Machine-learning estimates, not calculations

zinc-blende gallium monophosphide, Ta(Ga)-Li(i) complex / ML-estimated HSE06 / binding energy (positive if they attract) (Ta_Ga(+1) + Li_i(+1) → Ta_Ga–Li_i(+2)) -0.22 eV
sinoite (disilicon dinitride oxide), Be(Si)-N(O) complex / surrogate HSE06 / binding energy (positive if they attract) (Be_Si(0) + N_O(+1) → Be_Si–N_O(+1)) 2.69 eV
monoclinic gallium sesquioxide, Si(Ga)-Ni(i) complex / surrogate HSE06 / binding energy (positive if they attract) (between neutral defects) 0.02 eV
hafnium(IV) oxide [Pca21, no. 29], Hf-site vacancy paired with interstitial vanadium / ML-estimated HSE06 / binding energy (positive if they attract) (v_Hf(0) + vanadium_i(+3) → v_Hf–vanadium_i(+3)) 2.36 eV
diamond-cubic germanium [Fd-3m, no. 227], interstitial Co paired with interstitial vanadium / estimated HSE06 (remark: shallow levels aren't counted) / transition level above valence band (+2/+1) 0.32 eV
c-boron nitride, H(i)-Li(i) complex / ML-HSE06 / binding energy (positive if they attract) (between neutral defects) 3.8 eV
bixbyite diindium trioxide, S(O)-W(In) complex / ML-HSE06 (remark: shallow levels aren't counted) / transition level below conduction band (+7/+5) 2.54 eV
hafnium zirconate [Pc, no. 7], Ta(Hf)-Co(i) complex, an ordered alloy / surrogate HSE06 / binding energy (positive if they attract) (Ta_Hf(+1) + Co_i(+2) → Ta_Hf–Co_i(+3)) -0.24 eV
zinc-blende SiGe, Ag(Si)-Zn(Si) complex, an ordered alloy / ML-estimated HSE06 / binding energy (positive if they attract) (Ag_Si(0) + Zn_Si(-1) → Ag_Si–Zn_Si(-1)) 0.37 eV
wurtzite zinc monoxide, Zr(Zn)-V(O) complex / ML-predicted HSE06 (remark: shallow levels aren't counted) / transition level above valence band (+4/+2) 0.85 eV
diamond cubic Si [Fd-3m], C on Si's site next to Mg on Si's site / surrogate HSE06 / binding energy (positive if they attract) (C_Si(0) + Mg_Si(-2) → C_Si–Mg_Si(-2)) 0.91 eV
4H-carborundum, diffusion of Si-site In via Si vacancies, charge state -2 / surrogate HSE06 / migration barrier 3.66 eV
zinc-blende GaAs [F-43m], Si on Ga's site next to interstitial vanadium (V, which isn't a vacancy) / estimated HSE06 / binding energy (positive if they attract) (Si_Ga(+1) + vanadium_i(+2) → Si_Ga–vanadium_i(+3)) -0.61 eV
monoclinic ZrO2 [P21/c], Cl on O's site next to S on O's site / estimated HSE06 / binding energy (positive if they attract) (Cl_O(+1) + S_O(+2) → Cl_O–S_O(+3)) 0.27 eV
hexagonal La2O3 [P-3m1], B on La's site next to N on O's site / ML-estimated HSE06 (remark: shallow levels aren't counted) / transition level above valence band (-1/-3) 4.72 eV
wurtzite aluminium nitride [P63mc, no. 186], Sc(Al)-Sn(Al) complex / estimated HSE06 (remark: shallow levels aren't counted) / transition level above valence band (+1/-1) 4.36 eV
zinc-blende aluminium arsenide, Bi diffusing interstitially, charge state +1 / ML-predicted r2SCAN / migration barrier 1.33 eV
β-trisilicon tetranitride, Sn(Si)-C(i) complex / ML-HSE06 / binding energy (positive if they attract) (Fermi level at mid-gap) 0.47 eV
α-quartz SiO2 [P3221], interstitial Be next to interstitial K / surrogate HSE06 (remark: shallow levels aren't counted) / transition level above valence band (+3/+1) 3.71 eV
rutile germanium(IV) oxide, Cr diffusing interstitially, charge state +3 / ML-predicted r2SCAN / migration barrier 1.45 eV
zinc-blende ZnSe, In(Zn)-Sc(Zn) complex / ML-predicted HSE06 / binding energy (positive if they attract) (In_Zn(+1) + Sc_Zn(+1) + 2 e⁻ → In_Zn–Sc_Zn(0)) -0.24 eV
α-Al2O3 [R-3c], Re on Al's site next to Zr on Al's site / ML-predicted HSE06 (remark: shallow levels aren't counted) / transition level above valence band (+5/+4) 0.2 eV
cubic diamond (carbon), As(C)-Cu(i) complex / surrogate HSE06 / binding energy (positive if they attract) (Fermi level at mid-gap) -0.61 eV
ceria (ceric oxide) [Fm-3m, no. 225], Ta(Ce)-Mn(i) complex / estimated HSE06 (remark: shallow levels aren't counted) / transition level above valence band (+4/+3) 1.9 eV
zircon-type ZrSiO4, La diffusing interstitially, charge state +3 / surrogate HSE06 / migration barrier 1.37 eV
rock-salt magnesium monoxide, Hf(Mg)-Mn(Mg) complex / surrogate HSE06 (remark: shallow levels aren't counted) / transition level below conduction band (+1/0) 0.89 eV
zircon-type hafnium(IV) silicate, In(Hf)-La(Si) complex / ML-estimated HSE06 / binding energy (positive if they attract) (Fermi level at mid-gap) -0.22 eV
hexagonal gallium mononitride, Hf(Ga)-N(Ga) complex / ML-predicted HSE06 / binding energy (positive if they attract) (between neutral defects) 1.82 eV
rutile SnO2 [P42/mnm], interstitial Be next to interstitial C / surrogate HSE06 (remark: shallow levels aren't counted) / transition level above valence band (+6/+4) 1.12 eV
zinc-blende ZnS [F-43m, no. 216], S(Zn)-V(S) complex / ML-HSE06 / binding energy (positive if they attract) (between neutral defects) 1.69 eV
tungstenite (tungsten(IV) sulfide) [P63/mmc, no. 194], Mo(W)-S(W) complex / ML-estimated HSE06 / binding energy (positive if they attract) (Mo_W(0) + S_W(-2) → Mo_W–S_W(-2)) -0.01 eV
zinc-blende boron monoarsenide, Ni diffusing interstitially, charge state +2 / ML-HSE06 / migration barrier 1.75 eV